Surrogate-model predictions

| formula | space group | system | method | remark | E(2+/0) - E_VBM [eV] |
|---|---|---|---|---|---|
| o-HfO2 | No. 29 | Mg on the Hf site neighboring Si on the O site (Mg_Hf–Si_O) | ML-predicted hybrid DFT (HSE06) | shallow levels aren't counted | 3.44 |